Task: estimate the ML-HSE06 result for GaSiAsS (P3m1, trigonal).
Answer: predicted Eg (direct) 2.26 eV

Q: What does ML-HSE06 give for Sc4N2S3 (C2/m)?
A: The predicted Eg (direct) is 2.47 eV.

Task: estimate the ML-r²SCAN+U result for CuPd2F6 (P21, monoclinic).
Answer: predicted Eg (direct) 1.56 eV

Q: What does ML-HSE06 give for C9H13NO5 (P-1)?
A: The predicted Eg (direct) is 4.15 eV.

Task: estimate the ML-r²SCAN+rVV10 result for Ra3Li3La2YSe9 (P21/m, monoclinic).
Answer: predicted Eg (direct) 1.96 eV

Task: estimate the ML-HSE06 result for C14Si12Fe2O4 (P1, triclinic).
Answer: predicted Eg (direct) 2.55 eV

Q: What does ML-HSE06 give for Cs2KGdCl6 (Fm-3m)?
A: The predicted Eg (direct) is 6.41 eV.

Task: estimate the ML-HSE06 result for Mg2LaYGa2O8 (P21/m).
Answer: predicted Eg (direct) 5.23 eV

Q: What does ML-HSE06 give for LiSnCl3 (R3c)?
A: The predicted Eg (direct) is 4.68 eV.

Q: What does ML-r²SCAN+rVV10 give for N3HClS3 (P21/c, monoclinic)?
A: The predicted Eg (direct) is 2.17 eV.

Task: estimate the ML-HSE06 result for MgSc4Ga6O16 (C2/m, monoclinic).
Answer: predicted Eg (direct) 5.10 eV

Q: What does ML-HSE06+D3 give for Zn2OS (P-4m2, tetragonal)?
A: The predicted Eg (direct) is 2.34 eV.

Task: estimate the ML-r²SCAN+rVV10 result for Li3Ta8Ir8Al3Sn3Ge2 (R3m, rhombohedral).
Answer: predicted Eg (direct) 1.08 eV

Q: What does ML-GW (G0W0 from r²SCAN) give for Li2S2O6·2H2O (Pnma)?
A: The predicted Eg (direct) is 9.20 eV.

Q: What does ML-r²SCAN+rVV10 give for AgInTiO4 (P2/m)?
A: The predicted Eg (direct) is 1.69 eV.

Q: What does ML-HSE06 give for AgCuAl2O4 (P-6m2, hexagonal)?
A: The predicted Eg (direct) is 3.26 eV.

Q: What does ML-r2SCAN give for Sr5Nd19Bi3S29 (P1, triclinic) (remark: 4f levels left out)?
A: The predicted Eg (direct) is 0.96 eV.

Q: What does ML-r2SCAN give for AlPON2 (Cc, monoclinic)?
A: The predicted Eg (direct) is 5.18 eV.

Q: What does ML-r²SCAN+rVV10 give for C22H13ClP2 (P-1, triclinic)?
A: The predicted Eg (direct) is 3.04 eV.

Q: What does ML-r²SCAN+rVV10 give for InBiP2 (Pmn21, orthorhombic)?
A: The predicted Eg (direct) is 0.71 eV.

Q: What does ML-HSE06 give for K3BO3 (Pbam, orthorhombic)?
A: The predicted Eg (direct) is 4.32 eV.

Task: estimate the ML-HSE06 result for Sr7Ca4ZnMo4O24 (Pmmn, orthorhombic).
Answer: predicted Eg (direct) 3.24 eV

Task: estimate the ML-r2SCAN result for ZrAl3Si4Tc3Rh2 (P1, triclinic).
Answer: predicted Eg (direct) 0.53 eV

Task: estimate the ML-HSE06 result for LiCdLaF6 (P-31c, trigonal).
Answer: predicted Eg (direct) 7.79 eV